ML-r2SCAN+rVV10 gives KNaPtTe₂ (P2₁/c) a bulk modulus K of 28.2 GPa.
ML-r²SCAN predicts that GaBS₂ (C2/m) has a bulk modulus K of 19.0 GPa.
ML-r2SCAN+rVV10 gives Pb2CaLaTe4 (P-6m2) a bulk modulus K of 42.5 GPa.
ML-r²SCAN gives BaHfLaP₃ (Cmcm) a bulk modulus K of 62 GPa.
ML-GGA-PBEsol gives Zr2Zn3 (R-3m) a bulk modulus K of 111 GPa.
ML-r²SCAN predicts that Th₃Tl₂GaSe₈ (Cmc2₁) has a bulk modulus K of 28.5 GPa.
ML-r²SCAN predicts that BaSr₂Ge₃F₁₈ (C2/m) has a bulk modulus K of 47.8 GPa.
ML-r²SCAN predicts that Pd₂AuZn₅ (I4/mmm) has a bulk modulus K of 140 GPa.
ML-r²SCAN predicts that Yb₂Y₂As₃S (Cmmm) has a bulk modulus K of 73 GPa.
ML-r²SCAN gives ZrTaGaC (P6̄m2) a bulk modulus K of 171 GPa.
ML-r²SCAN predicts that YMo₄N₄ (I4/m) has a bulk modulus K of 268 GPa.
ML-r²SCAN gives Mg16Te15 (R3m) a bulk modulus K of 35.3 GPa.
ML-r2SCAN+rVV10 predicts that C₁₃H₁₁BrO₅ (P1̄) has a bulk modulus K of 13.9 GPa.
ML-r2SCAN+rVV10 predicts that Eu3Al2In5 (Immm) has a bulk modulus K of 49.7 GPa.
ML-r²SCAN predicts that ZrLa₃Co₄ (P4/mmm) has a bulk modulus K of 69 GPa.
ML-r²SCAN predicts that La₃SnSi (Cmmm) has a bulk modulus K of 53 GPa.
ML-r2SCAN+rVV10 gives DyMgGe (P4mm) a bulk modulus K of 73 GPa.
ML-r²SCAN predicts that Cs₂BiWO₄(PO₄) (Ibca) has a bulk modulus K of 42.8 GPa.
ML-r²SCAN gives ZrNiAl₃ (P2₁/m) a bulk modulus K of 126 GPa.
ML-r²SCAN predicts that Sr₄Zr₂SnO₈Se₂ (Pc) has a bulk modulus K of 102 GPa.
ML-r²SCAN predicts that Ca₂Ge₃MoPPt₄ (P4̄m2) has a bulk modulus K of 132 GPa.
ML-r²SCAN gives Sc₄RhCu₃ (Pmmm) a bulk modulus K of 107 GPa.
ML-r²SCAN predicts that AgZn5 (Amm2) has a bulk modulus K of 98 GPa.
ML-r²SCAN gives Ba₂Ru₂Ag (Cmmm) a bulk modulus K of 43.9 GPa.
ML-r²SCAN predicts that SrAg₅In₇ (Imm2) has a bulk modulus K of 63 GPa.
ML-r²SCAN predicts that BaSe (Fm-3m) has a bulk modulus K of 39.0 GPa.
ML-r2SCAN+rVV10 gives Y₂RhBi (P2₁/m) a bulk modulus K of 77 GPa.
ML-r2SCAN+rVV10 predicts that Rb₂PbO₂ (P2₁2₁2₁) has a bulk modulus K of 24.5 GPa.
ML-r²SCAN predicts that Ga2BrF5 (P4/mmm) has a bulk modulus K of 87 GPa.
ML-r²SCAN predicts that Gd3Ti2AlPdRh2 (Pnma) has a bulk modulus K of 99 GPa.
ML-r2SCAN+rVV10 predicts that RbEuBr3 (I4/mcm) has a bulk modulus K of 20.5 GPa.
ML-r²SCAN gives Ca₂Al₉ (I4/mmm) a bulk modulus K of 62 GPa.